# Properties predicted by machine learning for known or invented materials (not first-principles results)

At the ML-r2SCAN meta-GGA level, Ni2SmZn2 in I4/mmm shows an imaginary part of the interband dielectric function at 0.75 eV of 49.7.
According to ML-r2SCAN meta-GGA, AgSc6S4 in P-6 has an imaginary part of the interband dielectric function at 0.75 eV of 46.7.
At the ML-r2SCAN meta-GGA level, Br2Cu in I4/mmm shows an imaginary part of the interband dielectric function at 0.75 eV of 3.86.
At the ML-r2SCAN meta-GGA level, La2Nb3Pt in Fmmm shows an imaginary part of the interband dielectric function at 0.75 eV of 64.
At the ML-r2SCAN meta-GGA level, Ga8In4La in I4/mmm shows an imaginary part of the interband dielectric function at 0.75 eV of 129.
According to ML-r2SCAN meta-GGA, O9ScSr3Ta2 in P-3m1 has an imaginary part of the interband dielectric function at 0.75 eV of 0.301.
According to ML-r²SCAN+rVV10, Sr3Ce3ScSe8 in R-3m has an imaginary part of the interband dielectric function at 0.75 eV of 1.96.
At the ML-r2SCAN meta-GGA level, MgAgAl2 in P4/mmm shows an imaginary part of the interband dielectric function at 0.75 eV of 43.4.
At the ML-r2SCAN meta-GGA level, Cr3AlN in Pm-3m shows an imaginary part of the interband dielectric function at 0.75 eV of 26.9.
According to ML-r2SCAN meta-GGA, chalcopyrite AuInTe2 has an imaginary part of the interband dielectric function at 0.75 eV of 5.3.
According to ML-r2SCAN meta-GGA, Mg2SrZn3 in P4/mmm has an imaginary part of the interband dielectric function at 0.75 eV of 56.
According to ML-r2SCAN meta-GGA, IrRuSnV in F-43m has an imaginary part of the interband dielectric function at 0.75 eV of 21.2.
At the ML-r2SCAN meta-GGA level, Ca5Ga11Mg39Ru in Pnma shows an imaginary part of the interband dielectric function at 0.75 eV of 75.
According to ML-r2SCAN meta-GGA, AuHf4In in Cmmm has an imaginary part of the interband dielectric function at 0.75 eV of 36.5.
According to ML-r2SCAN meta-GGA, IrMnCuSn in F-43m has an imaginary part of the interband dielectric function at 0.75 eV of 21.6.
According to ML-r2SCAN meta-GGA, Sn2Th2Y in Fm-3m has an imaginary part of the interband dielectric function at 0.75 eV of 32.4.
At the ML-r2SCAN meta-GGA level, Ga2PdSc6 in Imm2 shows an imaginary part of the interband dielectric function at 0.75 eV of 41.3.
According to ML-r2SCAN meta-GGA, As4Ca2NbNi3 in P-4m2 has an imaginary part of the interband dielectric function at 0.75 eV of 23.8.
According to ML-r2SCAN meta-GGA, Zr3Pd3In2Cu in Pmc21 has an imaginary part of the interband dielectric function at 0.75 eV of 29.8.
According to ML-r2SCAN meta-GGA, B4Cu5La2 in Immm has an imaginary part of the interband dielectric function at 0.75 eV of 34.0.
According to ML-r2SCAN meta-GGA, Au2Ba8Rh in C2/m has an imaginary part of the interband dielectric function at 0.75 eV of 32.2.
According to ML-r2SCAN meta-GGA, Ru6TaTi5 in Immm has an imaginary part of the interband dielectric function at 0.75 eV of 20.5.
At the ML-r2SCAN meta-GGA level, Hf5In16Pd4Zn12Zr in Cmmm shows an imaginary part of the interband dielectric function at 0.75 eV of 56.
According to ML-r2SCAN meta-GGA, CaGaGeSi2 in I4mm has an imaginary part of the interband dielectric function at 0.75 eV of 21.5.